Surrogate-model predictions

Within estimated r2SCAN+rVV10, TiSe(10$\bar{1}$0) (P6$_{3}$/mmc) grown on K$_{2}$S(111) (Fm$\bar{3}$m) (remark: this method failed a lab check: work of separation) is found to have an interface separation energy of 0.22 J/m^2. Hf$_{2}$Ge(112) (I4/mcm) grown on Ta$_{2}$AlC(0001) (P6$_{3}$/mmc) was studied in estimated r2SCAN+rVV10, where its interface separation energy equals 4.55 J/m^2. Within estimated r2SCAN+rVV10, P4/mmm FePt(101) on Im-3m V(110) is found to have an interface separation energy of 5.15 J/m^2. Within estimated r2SCAN+rVV10, Re(0001) on SnO2(100) (rutile structure) (remark: this method failed a lab check: a work of adhesion's change between two substrates) is found to have a work of interfacial separation per unit area of 2.92 J/m^2. Cr$_{3}$C(010) (Pnma) grown on IrO$_{2}$(100) (P4$_{2}$/mnm) was studied in estimated r2SCAN+rVV10, where its interface separation energy equals 6.07 J/m^2. PrHg(110) (Pm$\bar{3}$m) grown on TiTe$_{2}$(0001) (P$\bar{3}$m1) was studied in estimated r2SCAN+rVV10, where its interface separation energy equals 1.29 J/m^2. Au(111) (Fm$\bar{3}$m) grown on Ba$_{2}$PbO$_{4}$(001) (I4/mmm) was studied in estimated r2SCAN+rVV10 (remark: this method failed a lab check: work of separation), where its interface separation energy equals 0.77 J/m^2. Mo$_{3}$Si(111) (Pm$\bar{3}$n) grown on HfTe$_{2}$(0001) (P$\bar{3}$m1) was studied in estimated r2SCAN+rVV10, where its interface separation energy equals 1.66 J/m^2.